Sr3RuC4 in C2/m / ML-DFT (r2SCAN) / ρλ product along the least favorable axis 311 ×10⁻¹⁶ Ω m²
orthorhombic Ga3Zn13 in Amm2 / ML-DFT (r2SCAN) / ρλ product along the least favorable axis 12.4 ×10⁻¹⁶ Ω m²
orthorhombic Hf4Sc3Mn5Zn5 in Imm2 / ML-DFT (r2SCAN) / ρλ product along the least favorable axis 60 ×10⁻¹⁶ Ω m²
ZrRu12Al3 in P42/mcm / ML-DFT (r2SCAN) / ρλ product along the least favorable axis 14.6 ×10⁻¹⁶ Ω m²
orthorhombic TmIn3 in Pnma / ML-DFT (r2SCAN) / ρλ product along the least favorable axis 24.4 ×10⁻¹⁶ Ω m²
orthorhombic Co2TaTe2 in Pbam / ML-r2SCAN+rVV10 / ρλ product along the least favorable axis 259 ×10⁻¹⁶ Ω m²
MnFePtGa in P4/mmm / ML-DFT (r2SCAN) / ρλ product along the least favorable axis 16.1 ×10⁻¹⁶ Ω m²
BaRh3Ge2 in C2/m / ML-DFT (r2SCAN) / ρλ product along the least favorable axis 53 ×10⁻¹⁶ Ω m²
tetragonal Pt7Bi2SbAs2 in I4/mmm / ML-DFT (r2SCAN) / ρλ product along the least favorable axis 66 ×10⁻¹⁶ Ω m²
tetragonal Sr4Ir3Sb8 in P-4m2 / ML-r2SCAN+rVV10 / ρλ product along the least favorable axis 107 ×10⁻¹⁶ Ω m²
Cr7NiS5 in Cmcm / ML-DFT (r2SCAN) / ρλ product along the least favorable axis 101 ×10⁻¹⁶ Ω m²
Nb2VB6 in R-3m / ML-DFT (r2SCAN) / ρλ product along the least favorable axis 10.3 ×10⁻¹⁶ Ω m²
monoclinic Ca8Ag2Au in C2/m / ML-DFT (r2SCAN) / ρλ product along the least favorable axis 26.2 ×10⁻¹⁶ Ω m²
hexagonal SrY3Si2Pd7 in P63/mcm / ML-DFT (r2SCAN) / ρλ product along the least favorable axis 36.6 ×10⁻¹⁶ Ω m²
BaMnPdAs2 in I-4m2 / ML-DFT (r2SCAN) / ρλ product along the least favorable axis 37.9 ×10⁻¹⁶ Ω m²
triclinic Mn5Ru6Mo in P-1 / ML-DFT (r2SCAN) / ρλ product along the least favorable axis 22.2 ×10⁻¹⁶ Ω m²